1. La0.5Y0.5ScO3/BaSnO3 grown on La0.5Bi0.5Al0.5Sc0.5O3(001): an ML model of a dielectric-dependent hybrid + SOC (remark: this method failed a lab check) conduction-band edge of BaSnO3 above that of La0.5Y0.5ScO3 -3.34 eV
2. AsK2LiO4 (space group P2_1): ML-r2SCAN static dielectric constant 7.2
3. tetragonal BaTiO3(100) on hexagonal BN(0001): ML-r2SCAN+rVV10 with HSE06 band edges valence-band edge of BaTiO3 above that of BN -0.37 eV
4. 9R-cesium nickel fluoride, (0001)-oriented surface: ML-r2SCAN+U surface formation energy 0.25 J m⁻²
5. P-3m1 BaMg2P2(0001) on P63/mmc MoTe2(0001): ML-r2SCAN+rVV10 with HSE06 band edges valence-band edge of BaMg2P2 above that of MoTe2 0.57 eV
6. Nd2O4Sr (space group Pnma): ML-r2SCANh static dielectric constant 24.5
7. Er6Ti8Nb3Ru3 (space group P21/m), (201) surface: ML-RPBE energy of carbon adsorption with the revised Perdew–Burke–Ernzerhof (RPBE) functional 0.66 eV
8. amorphous Nd0.5Sn0.5S1.5N0.17/GaN gate stack: ML-r2SCAN with hybrid band edges (remark: a learned potential made the glass; this method failed a lab check; 4f levels left out) electron tunneling barrier 0.55 eV
9. Ca2PbS3 (space group Pmn2_1), carriers: holes: ML-HSE06 with spin-orbit coupling where it matters, averaged at 300 K, over all directions HSE06 mean hole effective mass m_h* 0.38 m₀
10. Fe59Sc10B31 metallic glass: ML-r2SCAN (remark: a learned potential made the glass) dens. 6.30 g/cm3
11. BaAuMg2 (space group R-3m): ML-r2SCAN estimated bandgap energy 0.00 eV
12. AsGeO6Tl (space group P312): ML-r2SCAN+U static dielectric constant 13.4
13. Ca3Sb on amorphous HfSiO4: ML-r2SCAN (remark: a learned potential made the glass; this method failed a lab check) EWF 3.59 eV
14. Ca2HfO4 (space group Pbam), Li on Ca's site: ML-r2SCAN with HSE06 band edges (remark: further charges may be stable) (0/1−) CTL above the VBM 0.98 eV
15. a-Si0.92Ta0.08O1.484N0.371: ML-r2SCAN+rVV10 (remark: a learned potential made the glass) Young modulus 95 GPa
16. Al3Co8Fe5 (space group Pm-3m), (110)-oriented surface: ML-r2SCAN work function 4.83 eV
17. Co7In (space group I4/mmm), (001)-oriented surface: an ML model of the study of adsorption in HSE06+D4 (starting from r2SCAN's structures) CO adsorption energy (HSE06+D4) -1.21 eV
18. CaSc4Zn5 (space group P4/mmm): ML-r2SCAN ΔE_f -0.35 eV/atom
19. V3Sn on 4H-SiC(0001): ML-r2SCAN with HSE06 band edges (remark: this method failed a lab check) n-SBH 0.88 eV
20. β-AlIn0.5Ga0.5O3/β-Al1.5In0.5O3 grown on β-Al0.75Ga1.25O3(001): an ML model of a dielectric-dependent hybrid + SOC (remark: this method failed a lab check) conduction-band edge of β-Al1.5In0.5O3 above that of β-AlIn0.5Ga0.5O3 0.73 eV
21. BaBr2·H2O (space group Pnma): ML-HSE06 ε_∞ 3.09
22. Be7Cd8P32Si16Sn (space group I-4), (100)-oriented surface: ML-r2SCAN surface formation energy 0.87 J m⁻²
23. Ag10Ge3S11 (space group P-1): ML-r2SCAN ΔE_f -0.26 eV/atom
24. AuCa4Pd3 (space group P4/mmm): ML-r2SCAN plasma frequency ω_p 4.72 eV
25. AsPa (space group Fm-3m): ML-r2SCAN estimated bandgap energy 0.00 eV
26. BiMo2O7 (space group P4/nbm): ML-r2SCAN shear modulus G 53 GPa
27. La12Ga2Ge3Pd12 (space group P4/mbm): ML-r2SCAN resistivity ρ at 300 K 138 micro-ohm cm
28. AsCdO5Sc (space group C2/c): ML-r2SCAN shear modulus G 42.1 GPa
29. HoO5TiTl (space group Pbcn): ML-r2SCAN m_h* 2.92 m₀
30. monolayer α-In2Se3 (octahedral In down) on Hf(0001): ML-r2SCAN+rVV10 W_ad (unrelaxed) 6.13 J m⁻²
31. antimony(V) oxide (Sb2O5) (space group C2/c), (111)-oriented surface, from the bulk band edges: ML-HSE06 ionization energy 8.78 eV
32. ScGeNbO6 (space group Pnc2): ML-r2SCAN average lattice thermal conductivity κ_L at 300 K without isotope scattering (Boltzmann transport equation, r2SCAN) 7.5 W/mK